ML estimates for possibly hypothetical materials.

AgSn₂(AsO₄)₃(01-12) slab (R-3c), from the bulk band edges by ML-DFT-r2SCAN -> ionisation energy 7.78 eV
Sr₂CoTeO₆(010) slab (P2₁/c), from the bulk band edges by ML-r2SCAN+U -> ionisation energy 6.27 eV
NiBi₂O₄(100) slab (C2/c), from the bulk band edges by ML-r2SCAN+U -> ionisation energy 4.95 eV
A-type Sc₂O₃(10-10) slab, from the bulk band edges by ML-DFT-r2SCAN -> ionisation energy 5.89 eV
Ni5H6N3NaO7 (P21/m), (100) surface, from the bulk band edges by ML-DFT-HSE06 -> ionisation energy 4.89 eV
CuZn₂(PO₄)₂(010) slab (P2₁/c), from the bulk band edges by ML-r2SCAN+U -> ionisation energy 7.62 eV
Li₂FeTiO₄(001) slab (Cc), from the bulk band edges by ML-DFT-HSE06 -> ionisation energy 3.22 eV
BaCu3O4 (Cmmm), (001) surface, from the bulk band edges by ML-DFT-r2SCAN -> ionisation energy 1.98 eV
Mg₂SiS₄(100) slab (Pnma), from the bulk band edges by ML-DFT-r2SCAN -> ionisation energy 7.18 eV
P₂O₅(101) slab (P4₁2₁2), from the bulk band edges by ML-DFT-r2SCAN -> ionisation energy 9.72 eV
CsFeV2O7 (P-1), (100) surface, from the bulk band edges by ML-r2SCAN+U -> ionisation energy 7.12 eV
YIn₃N₄(010) slab (Pmn2₁), from the bulk band edges by ML-DFT-r2SCAN -> ionisation energy 5.10 eV
BaSn₄Te₅(010) slab (Immm), from the bulk band edges by ML-r2SCAN+rVV10 -> ionisation energy 3.98 eV
SrTi2O5 (C2/m), (001) surface, from the bulk band edges by ML-DFT-HSE06 -> ionisation energy 5.50 eV
Sr2CoWO6 (C2/m), (20-1) surface, from the bulk band edges by ML-r2SCAN+U -> ionisation energy 4.29 eV
Bi2SnS4 (R-3m), (0001) surface, from the bulk band edges by ML-DFT-HSE06 -> ionisation energy 6.18 eV
CsNi₃FeO₈(10-1) slab (P2₁/c), from the bulk band edges by ML-r2SCAN+U -> ionisation energy 5.68 eV
S2Se (R3m), (11-20) surface, from the bulk band edges by ML-r2SCAN+rVV10 -> ionisation energy 5.68 eV
Gd₂SnTe₄(20-1) slab (C2/m), from the bulk band edges by ML-r2SCAN+rVV10 -> ionisation energy 4.71 eV
Zn₃ScN₃(01-15) slab (R-3), from the bulk band edges by ML-DFT-HSE06 -> ionisation energy 4.35 eV
benitoite-type BaTiGe₃O₉(0001) slab, from the bulk band edges by ML-DFT-HSE06 -> ionisation energy 5.32 eV
Cs2SnSe3 (P-1), (001) surface, from the bulk band edges by ML-DFT-HSE06 -> ionisation energy 5.08 eV
Ba₃In₂O₅F₂(001) slab (I4/mmm), from the bulk band edges by ML-DFT-HSE06 -> ionisation energy 3.98 eV
ZrGeN₂(100) slab (P2₁/c), from the bulk band edges by ML-DFT-r2SCAN -> ionisation energy 5.04 eV
ordered Hg₀.₈Mg₀.₂S(105) slab (Immm), from the bulk band edges by ML-DFT-r2SCAN -> ionisation energy 5.58 eV
MgMnO3 (R-3), (01-12) surface, from the bulk band edges by ML-DFT-HSE06 -> ionisation energy 7.55 eV
BaY2O4 (C2/m), (100) surface, from the bulk band edges by ML-r2SCAN+rVV10 -> ionisation energy 3.49 eV
MgNi₄O₅(31-2) slab (C2/m), from the bulk band edges by ML-r2SCAN+U -> ionisation energy 5.15 eV
Ca₂CuMoO₆(110) slab (Fm-3m), from the bulk band edges by ML-DFT-HSE06 -> ionisation energy 7.16 eV
Sb2O5 (C2), (001) surface, from the bulk band edges by ML-DFT-r2SCAN -> ionisation energy 8.79 eV
double perovskite Sr₂ScSbO₆(010) slab (P2₁/c), from the bulk band edges by ML-DFT-HSE06 -> ionisation energy 7.60 eV
Mg₂SiO₄(010) slab (Pnma), from the bulk band edges by ML-DFT-r2SCAN -> ionisation energy 7.01 eV